Estimates, from a fitted model

Columns: ML-estimated longitudinal sound velocity [km/s]; ML-estimated thermal conductivity [W/(m K)]
Ba3Ca3Ce2Mg3Sb8: 3.78 1.0
K8Zn17.17Li0.83Sb28: 3.41 1.4
CrSnTe3: 2.83 1.2
Ba0.92Ni4Sb2.39Sn9.61: 4.14 17
LuN0.8P0.2: 5.4 5.7
Mn2FeP2 [P4/nmm]: 6.1 5.5
HfAu1.25Al0.75: 4.03 13
PtRu3Sn6: 4.51 6.5